A fitted model's guesses for known or invented materials

ML-r²SCAN gives the Fe_W + W_Fe antisite pair in Fe15WP64 (space group P1, #1) (charge: 0) a formation energy of a close antisite pair of 0.53 eV.

ML-r²SCAN predicts that In4Pt4Dy(10-10) surface (space group P63/mmc, #194) has a surface energy σ of 1.14 J/m2.

ML-r²SCAN gives a neutral Sc monovacancy (V_{Sc}) in Bi3Sc3Mg4NF9 (space group F-43m, #216) (Sc-rich regime) a defect formation energy of 4.44 eV.

ML-r2SCAN+rVV10 predicts that Sn2K2S3 (space group R-3, #148) has a valence-band hole effective mass of 0.83 mₑ.

ML-r²SCAN predicts that Co6WV(112) surface (space group Pmm2, #25) has a surface energy σ of 2.74 J/m2.

ML-HSE gives TlF3 (thallium(III) fluoride) (space group P-31m, #162) an estimated band gap of 3.30 eV.

ML-r²SCAN predicts that a neutral N monovacancy (V_{N}) in ZrBrNO7 (space group Pmn21, #31) (N-rich regime) has a defect formation energy of 3.21 eV.

ML-HSE06, on the structure from r2SCAN+rVV10 gives TiLaSbS6 (space group P21/m, #11) an electronic contribution to the relative permittivity at the HSE06 level of 9.5.

ML-r²SCAN predicts that amorphous 40ZnO-35SnO2-16.2In2O3-8.8La2O3 (mol%) (remark: a learned potential made the glass) has a static relative permittivity of 16.5.

ML-r2SCAN+rVV10 gives I-42d SiO2(001) on I-42d CdSnP2(100) (remark: this method failed a lab check) a work of separation of 1.32 J/m2.

ML-r²SCAN predicts that the (001) surface of TiHfO4 (space group I41/a) has a surface energy σ of 1.16 J/m2.

ML-r²SCAN gives Co73Zr21Cu6 amorphous alloy (remark: a learned potential made the glass) a material density of 8.29 g cm⁻³.

ML-HSE06 + spin-orbit coupling gives In0.9375Ga0.0625As/Zn0.4375Mg0.5625Te on CdS0.25Te0.75(001) (remark: this method failed a lab check) a conduction band offset (Zn0.4375Mg0.5625Te relative to In0.9375Ga0.0625As) of 1.72 eV.

ML-r2SCAN with HSE06 band edges predicts that a film of YGa on O-terminated diamond(100) (remark: this method failed a lab check) has an Ec − EF at the interface of 3.88 eV.

an ML model of the study of a defect (r2SCAN, against HSE06's band edges, with one trapped carrier's self-interaction removed) predicts that In incorporated on the Si sublattice (In_{Si}) in Zn2SiO4 (zinc silicate) (space group Pbca, #61) (remark: further charges may be stable) has a ΔHf of the defect at EF = E_VBM + Eg/2 in its most favorable growth limit of 2.87 eV.

ML-HSE predicts that InNaP2S7(10-1) surface (space group C2, #5) (from the bulk band edges) has a valence band maximum below the vacuum level of 6.93 eV.

ML-r2SCAN+rVV10 predicts that Al2ZnNaN3(010) surface (space group Pbam, #55) has a valence band maximum below the vacuum level of 3.33 eV.

ML-r2SCAN+rVV10 with HSE06 band edges predicts that PbZrO3(001) covered by KLuS2(10-14) has a valence band offset (KLuS2 relative to PbZrO3) of 1.25 eV.

ML-r2SCAN with hybrid band edges gives ML WS2 with an a-Zr0.6Hf0.4O1.45N0.36 overlayer (remark: a learned potential made the glass; this method failed a lab check) a ΔEc (Zr0.6Hf0.4O1.45N0.36 relative to WS2) of 1.33 eV.

ML-r2SCAN+rVV10 gives the (01-12) surface of CuSCN (space group R3m) a valence band maximum below the vacuum level of 5.09 eV.

an ML model of a dielectric-dependent hybrid + spin-orbit coupling predicts that SrHf0.5Sn0.5O3/KTaO3 on NdScO3(001) (remark: this method failed a lab check) has a conduction band offset (KTaO3 relative to SrHf0.5Sn0.5O3) of -2.65 eV.

ML-r²SCAN predicts that V4ZrNi3 (space group P31m) has a shear modulus of 58 GPa.

ML-r2SCAN+rVV10 predicts that Rb2K3Fr6Sb3SBr24(100) surface (space group P-1, #2) has a valence band maximum below the vacuum level of 5.80 eV.

ML-r2SCAN on a learned potential's paths predicts that Si migration by the interstitial mechanism in CoIn3Si8 (space group Pm-3m) (path: the easiest) has an activation energy for migration of 0.65 eV.

ML-r2SCAN+rVV10 predicts that a-Sb29Y13Te58 (remark: a learned potential made the glass) has a formation energy per atom (E_form) of -0.30 eV atom⁻¹.

ML-r2SCAN+rVV10 with HSE06 band edges gives the MnGa(101)/Sc2O2S(0001) interface (remark: this method failed a lab check) an Ec − EF at the interface of 0.95 eV.

ML-r2SCAN with HSE06 band edges gives Cl on O's site in Ba4SrO5 (space group I4/m) (in the growth that favours it most) (remark: further charges may be stable) a defect formation energy at mid-gap of -0.38 eV.

an ML model of a dielectric-dependent hybrid + spin-orbit coupling predicts that a Sr0.5Pb0.5TiO3/CaTiO3 heterostructure (substrate: AgNbO3(001)) (remark: this method failed a lab check) has a conduction band offset (CaTiO3 relative to Sr0.5Pb0.5TiO3) of 0.15 eV.

ML-r²SCAN predicts that Ca4O9As2 (space group P21, #4) has a valence-band hole effective mass of 21.4 mₑ.

ML-r2SCAN+rVV10 with HSE06 band edges predicts that ML PbI2 in contact with Zr(0001) (remark: this method failed a lab check) has an Ec − EF at the interface of 1.22 eV.

ML-r²SCAN predicts that LaBIn (space group Imm2, #44) has a shear modulus of 43.9 GPa.

ML-r2SCAN+rVV10 gives Sn9Ga2In4Cd9As24 (space group P-6m2, #187) a bulk modulus B of 58 GPa.